Estimated by a model fitted to DFT

Task: estimate the surrogate r2SCAN+rVV10 result for the cubic Mo3Si(110)/cubic YZn(110) interface.
Answer: work of interfacial separation 3.7 J/m²

Task: estimate the surrogate r2SCAN+rVV10 result for the tetragonal Ag2ZnSnS4(001)/cubic ZnSe(110) interface.
Answer: work of interfacial separation 0.4 J/m²

Q: What does surrogate r2SCAN+rVV10 give for Pm-3m ZrRu(100) on P63/mmc Nb2AlC(0001)?
A: The work of interfacial separation is 5.4 J/m².

Q: What does surrogate r2SCAN+rVV10 give for the trigonal Co2AlSi2(0001)/cubic PtSn2(111) interface?
A: The work of interfacial separation is 1.5 J/m².

Task: estimate the surrogate r2SCAN+rVV10 result for Pm-3m ScRh3(100) on Pm-3m ThTe(111).
Answer: work of interfacial separation 4.3 J/m²

Q: What does surrogate r2SCAN+rVV10 give for P63mc MoN(10-11) on P-6m2 MoC(10-11)?
A: The work of interfacial separation is 5.6 J/m².

Q: What does surrogate r2SCAN+rVV10 give for the tetragonal Y2BiO2(101)/tetragonal TiAl(110) interface?
A: The work of interfacial separation is 1.5 J/m².

Q: What does surrogate r2SCAN+rVV10 give for the tetragonal YSi2(101)/tetragonal Hf3Ge2(111) interface?
A: The work of interfacial separation is 3.2 J/m².

Task: estimate the surrogate r2SCAN+rVV10 result for P63mc MgTe(10-10) on R-3c GaBO3(10-14).
Answer: work of interfacial separation 0.9 J/m²

Q: What does surrogate r2SCAN+rVV10 give for the rhombohedral InSe(0001)/tetragonal K2PdCl4(100) interface?
A: The work of interfacial separation is 0.1 J/m².

Q: What does surrogate r2SCAN+rVV10 give for the cubic BeSe(100)/orthorhombic ScAlN2(010) [wurtzite (10-10)] interface?
A: The work of interfacial separation is 2.6 J/m².

Task: estimate the surrogate r2SCAN+rVV10 result for C2/m HgCdO2(100) on Cmcm KCuO2(110).
Answer: work of interfacial separation 0.5 J/m²